Estimated by a model fitted to DFT

formula; space group; system; functional; result
ZrO2; P21/c; tantalum migration by the interstitial mechanism, monoclinic, charge +1; ML-HSE06; migration barrier 2.73 eV
ZnO; P63mc; Ti migration by the interstitial mechanism, wurtzite, charge +3; ML-predicted HSE06; hopping barrier for long-range diffusion 1.23 eV